Neural-network predictions for real and hypothetical materials (not first-principles results)

Calculations on a neutral vacant vanadium site in V2AlS3 (Cc, no. 9) (vanadium-rich environment) with ML-r2SCAN yield a formation energy E_f of 1.2 eV.

With ML-r2SCAN, we obtain for a neutral vacant Hf site in Y2HfN3 (P-3m1, no. 164) (hafnium-rich environment) a formation energy E_f of 3.9 eV.